At the ML-r2SCAN+rVV10 level, BaRhSn (space group P4/nmm) shows a R at the reflectance dip of 36 %. According to ML-r2SCAN+U, Ni<sub>2</sub>FeTaO<sub>6</sub> (space group R3, No. 146) has an elastic tensor component C<sub>12</sub> of 157 GPa.